{"formula": "a-SnAlAsSb (atomic ratio Sn:Al:As:Sb = 17:15:59:9)", "xc": "ML-r2SCAN+rVV10", "remark": "a learned potential made the glass", "ΔE_form [eV/atom]": -0.19}